Machine-learning estimates, not calculations

| crystal | system | theory | remark | result |
|---|---|---|---|---|
| monoclinic HfO2 | copper-niobium pair (Cu(i)–Nb(Hf)) | surrogate hybrid DFT (HSE06) | - | association energy (Nb(Hf)^0 + Cu(i)^+1 -> (Nb(Hf)–Cu(i))^+1, energy cost of separating the pair) 0.32 eV |
| 3C-SiC | vacancy-silver pair (V(Si)–Ag(C)) | surrogate hybrid DFT (HSE06) | shallow levels aren't counted | charge-state transition level (+1/+2) under the CBM 2.2 eV |
| corundum (Al2O3) | nitrogen-zirconium pair (N(i)–Zr(Al)) | ML-predicted hybrid DFT (HSE06) | - | association energy (Zr(Al)^+1 + N(i)^0 -> (Zr(Al)–N(i))^+1, energy cost of separating the pair) 0.55 eV |